These calculated values have been blurred a little, so none is exact.

For a system consisting of an YScO3/LaGaO3 heterostructure on a (001) SrTiO3 substrate (remark: this method failed a lab check: barrier for electrons), the approximate dielectric-dependent hybrid+SOC band offset CBM(LaGaO3) − CBM(YScO3) is -1.13 eV.
The short answer is that the approximate HSE06+SOC band offset CBM(In0.8125Ga0.1875As) − CBM(InAs0.625P0.375) for an InP0.375As0.625/Ga0.1875In0.8125As heterostructure on a (001) InAs substrate is about -0.03 eV.
Note on a β-Ga1.75In0.25O3/β-Ga1.75Al0.25O3 heterostructure on a (001) β-In0.25Ga1.75O3 substrate: band offset CBM(β-Al0.25Ga1.75O3) − CBM(β-In0.25Ga1.75O3) with approximate dielectric-dependent hybrid+SOC is about 0.30 eV.
Within approximate HSE06+SOC, the band offset CBM(Al0.75Ga0.25P0.875Sb0.125) − CBM(GaAs0.4375P0.5625) for GaAs0.4375P0.5625/Al0.75Ga0.25P0.875Sb0.125 on In0.5Ga0.5P(001) comes to about -0.45 eV.
Question: For a GaP/Al0.5625Ga0.4375As0.25P0.75 heterostructure on a (001) GaP substrate, what is the band offset CBM(Al0.5625Ga0.4375As0.25P0.75) − CBM(GaP) in approximate HSE06+SOC? Answer: -0.20 eV.
We consider an In0.6875Al0.1875Ga0.125As/AlSb heterostructure on a (001) GaSb substrate, for which the approximate HSE06+SOC band offset CBM(AlSb) − CBM(In0.6875Al0.1875Ga0.125As) is 1.3 eV.
The approximate dielectric-dependent hybrid+SOC functional places the band offset CBM(NaTaO3) − CBM(KTaO3) for a KTaO3/NaTaO3 heterostructure on a (001) SrTiO3 substrate (remark: this method failed a lab check: barrier for electrons) at about 0.68 eV.
We consider YAl0.25In0.75O3/PbHfO3 on BaHf0.5Ge0.5O3(001) (remark: this method failed a lab check: barrier for electrons), for which the approximate dielectric-dependent hybrid+SOC band offset CBM(PbHfO3) − CBM(YAl0.25In0.75O3) is -0.9 eV.
For a Ga0.75Al0.25As/AlP0.0625As0.9375 heterostructure on a (110) AlAs0.9375P0.0625 substrate, we find the approximate HSE06+SOC band offset CBM(AlAs0.9375P0.0625) − CBM(Al0.25Ga0.75As) to be 0.0 eV.
The band offset CBM(La0.5Bi0.5ScO3) − CBM(KNbO3) that approximate dielectric-dependent hybrid+SOC assigns to KNbO3/La0.5Bi0.5ScO3 on KNbO3(001) (remark: this method failed a lab check: barrier for electrons) is about 1.44 eV.
Note that the approximate HSE06+SOC band offset CBM(AlAs0.0625Sb0.9375) − CBM(Al0.8125Ga0.1875Sb) for a Ga0.1875Al0.8125Sb/AlSb0.9375As0.0625 heterostructure on a (001) Al0.8125Ga0.1875Sb substrate is -0.28 eV.
Method: approximate HSE06+SOC; property: band offset CBM(Zn0.4375Cd0.1875Mg0.375Se0.75Te0.25) − CBM(ZnSe0.625Te0.375); structure: ZnSe0.625Te0.375/Zn0.4375Cd0.1875Mg0.375Se0.75Te0.25 on InP(001); value: about -0.1 eV.
Our approximate dielectric-dependent hybrid+SOC estimate of the band offset CBM(YGa0.25Lu0.75O3) − CBM(BaHf0.25Ge0.75O3) for a BaGe0.75Hf0.25O3/YLu0.75Ga0.25O3 heterostructure on a (001) BaHf0.25Ge0.75O3 substrate (remark: this method failed a lab check: barrier for electrons) is 2.93 eV.
Note that the approximate HSE06+SOC band offset CBM(AlAs) − CBM(In0.625Al0.0625Ga0.3125P) for an In0.625Al0.0625Ga0.3125P/AlAs heterostructure on a (001) GaAs substrate is about -0.10 eV.
